Q: What does ML-DFT (r2SCAN) give for the Ni-Ru compound Ni3Ru [Imm2]?
A: The average interband ε₂ between 800 and 2500 nm is 73.

Q: What does ML-DFT (r2SCAN) give for LaMn2Si2B [P-31m]?
A: The transport spin polarisation is 26 %.

Task: estimate the ML-DFT (r2SCAN) result for the lithium yttrium indium oxide Li4Y3InO8 [R-3m].
Answer: m_e* along c 0.5 mₑ

Task: estimate the ML-DFT (r2SCAN) result for the Ba-In-Sn compound Ba2In3Sn2 [I4cm].
Answer: Im ε_inter at ħω = 5 eV 4.4

Q: What does ML-hybrid DFT (HSE06) give for the thallium cerium zinc selenide Tl2CeZn2Se4 [C2/m]?
A: The estimated SOC-corrected minimum direct gap is 1.6 eV.

Task: estimate the ML-r2SCAN+rVV10 with HSE06 band edges result for the germanium vacancy in GeSe [R3m] (remark: further charges may be stable).
Answer: E_c − ε(0/1-) 0.8 eV

Task: estimate the ML-r2SCAN+rVV10 with HSE06 band edges result for MgGeO3(11-1) [C2/c] on a KLaS2(0001) [R-3m] substrate.
Answer: conduction band offset of MgGeO3 with respect to KLaS2 -2.6 eV

Task: estimate the ML-DFT (r2SCAN) result for the rhodium copper antimonide RhCuSb [F-43m].
Answer: elastic anisotropy (universal index) 2.1